Q: What does ML-r2SCAN+rVV10 give for Sb5S (space group Fmmm)?
A: The spin-orbit-corrected formation energy per atom is 0.05 eV atom⁻¹.

Task: estimate the ML-r2SCAN result for Sc2Mn2Si4AgIr (space group P3m1).
Answer: spin-orbit-corrected formation energy per atom -0.55 eV atom⁻¹

Q: What does ML-r2SCAN give for Au12Cu9Al9Y4 (space group P-3)?
A: The spin-orbit-corrected formation energy per atom is -0.52 eV atom⁻¹.

Task: estimate the ML-r2SCAN+rVV10 result for ScHI (space group C2/m).
Answer: spin-orbit-corrected formation energy per atom -0.99 eV atom⁻¹

Q: What does ML-r2SCAN+rVV10 give for SrRhBa2N (space group P4/mmm)?
A: The spin-orbit-corrected formation energy per atom is -0.44 eV atom⁻¹.

Q: What does ML-r2SCAN give for Sn6Ni5CoIn9Ca9 (space group R3m)?
A: The spin-orbit-corrected formation energy per atom is -0.42 eV atom⁻¹.

Q: What does ML-r2SCAN+rVV10 give for NaGaTe2 (space group C2/c)?
A: The spin-orbit-corrected formation energy per atom is -0.70 eV atom⁻¹.

Task: estimate the ML-r2SCAN result for Mg2LaGe2 (space group P4/nmm).
Answer: spin-orbit-corrected formation energy per atom -0.59 eV atom⁻¹